Surrogate-model predictions for possibly hypothetical materials (not calculations)

formula, symmetry, method, predicted bandgap [eV]
BeCdSi2As3Sb, P21/m, ML-GW (G₀W₀@r2SCAN), 1.07